Estimates, from a fitted model

Columns: ML-estimated elastic stiffness constant C44 [gigapascals]; ML-estimated compression modulus [GPa]; ML-estimated thermal conductivity [W/(m K)]; ML-estimated linear expansion coefficient [10⁻⁶/K]
W3Sb6.72Se0.28, 63, 118, 3.8, 9.8
TaCrS4 (tantalum chromium sulfide), 16.0, 47.6, 5.4, 10.3
TbFe2B2C, 73, 174, 16, 8.5
MnS0.5Se1.5, 32.0, 55, 2.3, 15.5
Pm-3m K0.3Li0.7TaO3, 100, 179, 5.7, 7.7
Gd4Al3F21 (gadolinium aluminum fluoride), 31.4, 66, 3.6, 8.3
Te2PdO6 (No. 136), 43.5, 69, 4.8, 9.3
HfSn3, 42.2, 84, 26, 14.9
Li3Xe2F7, 11.9, 21.1, 1.1, 39.3
CoI3 (cobalt iodide), 7.1, 14.0, 1.1, 29.2
intermetallic MgAu2, 43.1, 108, 130, 20.2
TiZn, 92, 107, 31, 12.1
K10I3NO5, 8.6, 19.8, 0.9, 32.2
SrTlF3 (strontium thallium fluoride), 15.8, 39.8, 1.1, 21.6
Si3P4, 53, 69, 12, 6.2
Ti2Cd2Fe2TeSe8, 22.0, 43.5, 1.0, 12.0
Fe2Se3, 33.6, 34.4, 3.0, 23.1
BaCa2Br3F3, 24.2, 43.4, 1.2, 24.7
Zn0.37Mn0.37Fe0.18Mg0.08Al2O4 (No. 227), 128, 209, 6.2, 6.2
Ba4AlAsIrO10, 40.1, 88, 1.5, 11.7
Cs7La2Cl13, 4.59, 15.1, 0.62, 29.6
SbO2F, 70, 64, 11, 13.0
LiO4RbSe, 14.5, 25.7, 1.4, 31.1
Sr3La8Ga4GeO23, 66, 135, 2.3, 10.6